Learned estimates of DFT results for real and hypothetical materials:

ML-r2SCAN gives amorphous Hf0.72Co0.22B0.06 (remark: a learned potential made the glass) a volumetric mass density of 13.13 g/cm^3.
ML-r2SCAN predicts that crystalline IrMo/a-HfSiO4, with 4.5 O/nm² at the interface (remark: a learned potential made the glass) has an unrelaxed W_sep of 1.59 J/m^2.
ML-r2SCAN gives Mg2Ir3Sn in R-3m a shear modulus of 61 GPa.
ML-DD-r2SCANH with spin-orbit coupling gives cadmium chloride in Fm-3m an estimated energy band gap of 5.93 eV.
ML-r2SCAN+rVV10 predicts that S6H14Bi2 in P2_1/c has an effective mass of electrons of 0.68 m0.
ML-r2SCAN predicts that SrScGaSiO6 in P4mm has an ion-clamped dielectric constant of 3.74.
ML-r2SCAN with HSE06's shift predicts that amorphous Se0.76In0.17S0.07 (remark: a learned potential made the glass; this method failed a lab check) has an estimated Tauc optical gap of 1.29 eV.
ML-r2SCAN+rVV10 gives a (010)-oriented surface of Au4AtCl3 in Cmm2 a γ_surf of 0.20 J/m^2.